ML-HSE06 with spin–orbit coupling gives the interface of AlGaAs (75% Al) with SiGe (50% Ge), pseudomorphic on GaAs(110) (remark: this method failed a lab check) a valence band offset ΔEv (positive if lower in the second layer) of -0.70 eV.
ML-HSE06 with spin–orbit coupling gives the interface of ZnCdSe (50% Zn) with MgS, pseudomorphic on GaAs(001) (remark: this method failed a lab check) a valence band offset ΔEv (positive if lower in the second layer) of 1.73 eV.
ML-HSE06 with spin–orbit coupling predicts that the interface of InP with GaPSb (43.75% Sb), pseudomorphic on Ge(110) (remark: this method failed a lab check) has a valence band offset ΔEv (positive if lower in the second layer) of -0.52 eV.
ML-HSE06 with spin–orbit coupling gives the interface of AlGaSb (6.25% Al) with In₀.₈₇₅Ga₀.₁₂₅As₀.₈₁₂₅Sb₀.₁₈₇₅, pseudomorphic on GaSb(001) (remark: this method failed a lab check) a valence band offset ΔEv (positive if lower in the second layer) of 0.37 eV.
ML-HSE06 with spin–orbit coupling gives GaAs/In0.125Ga0.875P on Al0.9375Ga0.0625P(001) (remark: this method failed a lab check) a valence band offset ΔEv (positive if lower in the second layer) of 0.66 eV.
ML-HSE06 with spin–orbit coupling gives the interface of In₀.₅₆₂₅Al₀.₄₃₇₅As₀.₃₁₂₅Sb₀.₆₈₇₅ with AlSb, pseudomorphic on InAs(001) (remark: this method failed a lab check) a valence band offset ΔEv (positive if lower in the second layer) of 0.17 eV.
ML-HSE06 with spin–orbit coupling gives the interface of In₀.₃₇₅Ga₀.₆₂₅As₀.₄₃₇₅P₀.₅₆₂₅ with GaAsP (68.75% P), pseudomorphic on GaAs(001) (remark: this method failed a lab check) a valence band offset ΔEv (positive if lower in the second layer) of 0.00 eV.
ML-HSE06 with spin–orbit coupling predicts that Si0.09375Ge0.90625/Si0.5625Ge0.4375 on GaAs(001) (remark: this method failed a lab check) has a valence band offset ΔEv (positive if lower in the second layer) of 0.30 eV.
ML-HSE06 with spin–orbit coupling predicts that Zn0.1875Cd0.8125Se/Si0.09375Ge0.78125Sn0.125 on InP(001) (remark: this method failed a lab check) has a valence band offset ΔEv (positive if lower in the second layer) of -1.35 eV.
ML-HSE06 with spin–orbit coupling gives the interface of HgCdTe (31.25% Hg) with CdSeTe (68.75% Te), pseudomorphic on InAs(001) (remark: this method failed a lab check) a valence band offset ΔEv (positive if lower in the second layer) of 0.38 eV.
ML-HSE06 with spin–orbit coupling gives GaSb/AlAs0.6875Sb0.3125 on AlSb(001) (remark: this method failed a lab check) a valence band offset ΔEv (positive if lower in the second layer) of 0.57 eV.
ML-HSE06 with spin–orbit coupling gives the interface of GaAsP (6.25% P) with ZnS₀.₁₂₅Se₀.₅Te₀.₃₇₅, pseudomorphic on Ge(110) (remark: this method failed a lab check) a valence band offset ΔEv (positive if lower in the second layer) of 0.34 eV.
ML-HSE06 with spin–orbit coupling gives GaSb/Al0.4375Ga0.5625Sb on In0.1875Ga0.8125Sb(001) (remark: this method failed a lab check) a valence band offset ΔEv (positive if lower in the second layer) of 0.22 eV.
ML-HSE06 with spin–orbit coupling gives the interface of GaAs with In₀.₄₃₇₅Al₀.₄₃₇₅Ga₀.₁₂₅As, pseudomorphic on InP(001) (remark: this method failed a lab check) a valence band offset ΔEv (positive if lower in the second layer) of 0.40 eV.
ML-HSE06 with spin–orbit coupling gives Al0.6875Ga0.3125As/MgS0.875Se0.125 on GaAs(110) (remark: this method failed a lab check) a valence band offset ΔEv (positive if lower in the second layer) of 2.26 eV.
ML-HSE06 with spin–orbit coupling gives the interface of CdMgTe (75% Cd) with MgTe, pseudomorphic on CdTe(001) (remark: this method failed a lab check) a valence band offset ΔEv (positive if lower in the second layer) of 0.51 eV.
ML-HSE06 with spin–orbit coupling gives the interface of SiGe (90.625% Ge) with SiGe (50% Ge), pseudomorphic on Si₀.₇₅Ge₀.₂₅(001) (remark: this method failed a lab check) a valence band offset ΔEv (positive if lower in the second layer) of 0.44 eV.
ML-HSE06 with spin–orbit coupling predicts that the interface of In₀.₆₂₅Al₀.₃₇₅P₀.₃₇₅Sb₀.₆₂₅ with In₀.₆₂₅Al₀.₂₅Ga₀.₁₂₅As₀.₅₆₂₅Sb₀.₄₃₇₅, pseudomorphic on MgSe₀.₁₈₇₅Te₀.₈₁₂₅(110) (remark: this method failed a lab check) has a valence band offset ΔEv (positive if lower in the second layer) of 0.00 eV.
ML-HSE06 with spin–orbit coupling predicts that the interface of In₀.₂₅Ga₀.₇₅As₀.₀₆₂₅P₀.₉₃₇₅ with In₀.₂₅Al₀.₆₈₇₅Ga₀.₀₆₂₅P, pseudomorphic on GaAs(110) (remark: this method failed a lab check) has a valence band offset ΔEv (positive if lower in the second layer) of 0.41 eV.
ML-HSE06 with spin–orbit coupling gives the interface of In₀.₆₂₅Ga₀.₃₇₅As₀.₆₂₅P₀.₃₇₅ with InP, pseudomorphic on InP(001) (remark: this method failed a lab check) a valence band offset ΔEv (positive if lower in the second layer) of 0.32 eV.
ML-HSE06 with spin–orbit coupling predicts that the interface of InGaP (50% In) with InGaAs (18.75% In), pseudomorphic on GaP(001) (remark: this method failed a lab check) has a valence band offset ΔEv (positive if lower in the second layer) of -0.59 eV.
ML-HSE06 with spin–orbit coupling gives the interface of In₀.₈₁₂₅Ga₀.₁₈₇₅As₀.₆₈₇₅P₀.₃₁₂₅ with In₀.₁₂₅Al₀.₈₇₅As₀.₆₂₅Sb₀.₃₇₅, pseudomorphic on InP(001) (remark: this method failed a lab check) a valence band offset ΔEv (positive if lower in the second layer) of -0.06 eV.
ML-HSE06 with spin–orbit coupling predicts that the interface of InAsSb (12.5% Sb) with In₀.₇₅Al₀.₂₅As₀.₈₇₅Sb₀.₁₂₅, pseudomorphic on GaSb(001) (remark: this method failed a lab check) has a valence band offset ΔEv (positive if lower in the second layer) of 0.10 eV.
ML-HSE06 with spin–orbit coupling predicts that the interface of InGaAs (12.5% In) with GaPSb (25% Sb), pseudomorphic on GaAs(001) (remark: this method failed a lab check) has a valence band offset ΔEv (positive if lower in the second layer) of -0.02 eV.
ML-HSE06 with spin–orbit coupling gives the interface of HgS with Zn₀.₁₈₇₅Mg₀.₈₁₂₅S₀.₀₆₂₅Te₀.₉₃₇₅, pseudomorphic on Hg₀.₆₂₅Zn₀.₃₇₅Te(001) (remark: this method failed a lab check) a valence band offset ΔEv (positive if lower in the second layer) of 0.24 eV.
ML-HSE06 with spin–orbit coupling gives the interface of InGaSb (37.5% In) with GaSb, pseudomorphic on InP(001) (remark: this method failed a lab check) a valence band offset ΔEv (positive if lower in the second layer) of 0.14 eV.
ML-HSE06 with spin–orbit coupling gives In0.4375Ga0.5625As0.125P0.875/Al0.375Ga0.625As on GaAs(001) (remark: this method failed a lab check) a valence band offset ΔEv (positive if lower in the second layer) of -0.18 eV.
ML-HSE06 with spin–orbit coupling predicts that the interface of In₀.₁₂₅Al₀.₀₆₂₅Ga₀.₈₁₂₅As₀.₁₂₅Sb₀.₈₇₅ with GaSb, pseudomorphic on InP₀.₈₁₂₅Sb₀.₁₈₇₅(110) (remark: this method failed a lab check) has a valence band offset ΔEv (positive if lower in the second layer) of -0.08 eV.
ML-HSE06 with spin–orbit coupling gives ZnS0.1875Se0.3125Te0.5/InP on InP(001) (remark: this method failed a lab check) a valence band offset ΔEv (positive if lower in the second layer) of 0.09 eV.
ML-HSE06 with spin–orbit coupling predicts that the interface of GaP with AlGaP (31.25% Al), pseudomorphic on AlAs₀.₃₇₅P₀.₆₂₅(001) (remark: this method failed a lab check) has a valence band offset ΔEv (positive if lower in the second layer) of 0.20 eV.
ML-HSE06 with spin–orbit coupling gives the interface of AlGaAs (43.75% Al) with InAlP (50% In), pseudomorphic on Ge₀.₉Sn₀.₁(001) (remark: this method failed a lab check) a valence band offset ΔEv (positive if lower in the second layer) of 0.51 eV.
ML-HSE06 with spin–orbit coupling predicts that the interface of MgSSe (6.25% Se) with Ge, pseudomorphic on In₀.₄₃₇₅Ga₀.₅₆₂₅As(001) (remark: this method failed a lab check) has a valence band offset ΔEv (positive if lower in the second layer) of -2.38 eV.